Estimates, from a fitted model

# ML-estimated isotropic shear modulus [GPa]; ML-estimated linear thermal expansivity [ppm/K]
Ni₄FeGa₁₅Sc₃Zr: 59, 14.7
MoAl₁₂C₁₀: 110, 7.3
Sc₀.₉₁V₀.₀₉N₀.₈₅O₀.₁₂: 126, 9.1
TaPbF₇: 21.5, 18.4
NaBaF₃: 30.8, 27.8
Ti₃Si₀.₇₆Ge₀.₂₄C₂: 138, 9.1
Au₅Bi₂Cl₂₁: 5.8, 27.9
MnMgBaC₂O₈: 36.8, 13.0
AlSiMo: 123, 8.8
YPt₀.₁B₅.₈: 82, 5.9
Fe5Al: 74, 12.2
Mg0.08Mn0.037Al1.99Zn0.703Fe0.18O4: 102, 6.4
Al₃BeK₉F₂₀: 18.9, 27.0
TiZnSb₂Pt₂: 46.2, 9.7
I4/mmm Ca2OsO4: 49.1, 9.0
Ba₀.₉₂Ni₄Sb₇.₅₈Sn₄.₄₂: 43.2, 13.4